ML estimates for possibly hypothetical materials (not first-principles results).

Task: estimate the ML-r2SCAN result for La2Au2SiP (P3m1).
Answer: formation enthalpy -1.1 eV atom⁻¹

Task: estimate the ML-r2SCAN result for Ag₆BaF₈ (R3̄, no. 148).
Answer: formation enthalpy -1.7 eV atom⁻¹